Surrogate-model predictions

formula & space group & case & method & result \\
\hline
wurtzite gallium(III) nitride & P6$_{3}$mc & ($\mathrm{Sb_{Ga}}$ + $\mathrm{Fe_{Ga}}$) complex & surrogate HSE06 & E$_{b}$ (positive means attraction) for neutral pair from neutral constituents 1.45 eV \\
monoclinic gallium(III) oxide & - & ($\mathrm{Ga_{i}}$ + $\mathrm{C_{Ga}}$) complex & ML-HSE06 & E$_{b}$ (positive means attraction) for neutral pair from neutral constituents 3.3 eV \\
silicon-I & - & ($\mathrm{Fe_{i}}$ + $\mathrm{C_{i}}$) complex & estimated HSE06 & E$_{b}$ (positive means attraction) for $\mathrm{C_{i}}^{0}$ + $\mathrm{Fe_{i}}^{+}$ -> ($\mathrm{C_{i}}$–$\mathrm{Fe_{i}}$)$^{+}$ 1.09 eV \\
4H-silicon carbide & - & ($\mathrm{C_{i}}$ + $\mathrm{Ti_{Si}}$) complex & estimated HSE06 & E$_{b}$ (positive means attraction) for Fermi energy at the valence band edge 0.91 eV \\
alpha-Al2O3 & R-3c & Ta on Al's site next to interstitial Cu & surrogate HSE06 & E$_{b}$ (positive means attraction) for $\mathrm{Ta_{Al}}^{-}$ + $\mathrm{Cu_{i}}^{-}$ -> ($\mathrm{Ta_{Al}}$–$\mathrm{Cu_{i}}$)$^{2-}$ 1.94 eV \\
diamond (carbon) & - & ($\mathrm{Si_{C}}$ + $\mathrm{Mo_{C}}$) complex & ML-predicted HSE06 & E$_{b}$ (positive means attraction) for Fermi energy at the conduction band edge -0.45 eV \\
hafnia & Pca2$_{1}$ & ($\mathrm{Lu_{Hf}}$ + $\mathrm{F_{O}}$) complex & ML-predicted HSE06 & E$_{b}$ (positive means attraction) for $\mathrm{F_{O}}^{-}$ + $\mathrm{Lu_{Hf}}^{-}$ -> ($\mathrm{F_{O}}$–$\mathrm{Lu_{Hf}}$)$^{2-}$ 0.22 eV \\
ZrSiO4 & I41/amd & Cd on Zr's site next to interstitial Ni & ML-HSE06 & E$_{b}$ (positive means attraction) for $\mathrm{Cd_{Zr}}^{0}$ + $\mathrm{Ni_{i}}^{2+}$ -> ($\mathrm{Cd_{Zr}}$–$\mathrm{Ni_{i}}$)$^{2+}$ 1.95 eV \\
InGaZnO4 & P2/m & La on Ga's site next to Si on Ga's site, an ordered alloy & ML-predicted HSE06 & E$_{b}$ (positive means attraction) for $\mathrm{La_{Ga}}^{0}$ + $\mathrm{Si_{Ga}}^{+}$ -> ($\mathrm{La_{Ga}}$–$\mathrm{Si_{Ga}}$)$^{+}$ 0.24 eV \\
cubic zinc(II) selenide & - & ($\mathrm{Ti_{Zn}}$ + $\mathrm{In_{Zn}}$) complex & ML-predicted HSE06 & E$_{b}$ (positive means attraction) for $\mathrm{In_{Zn}}^{+}$ + $\mathrm{Ti_{Zn}}^{0}$ -> ($\mathrm{In_{Zn}}$–$\mathrm{Ti_{Zn}}$)$^{+}$ 0.13 eV \\
h-boron nitride & P6$_{3}$/mmc & ($\mathrm{Sn_{B}}$ + $\mathrm{K_{B}}$) complex & estimated HSE06 & E$_{b}$ (positive means attraction) for $\mathrm{K_{B}}^{-}$ + $\mathrm{Sn_{B}}^{+}$ -> ($\mathrm{K_{B}}$–$\mathrm{Sn_{B}}$)$^{0}$ 1.97 eV \\
cubic indium(III) oxide & - & ($\mathrm{F_{O}}$ + $\mathrm{C_{In}}$) complex & estimated HSE06 & E$_{b}$ (positive means attraction) for Fermi energy at mid-gap 0.7 eV \\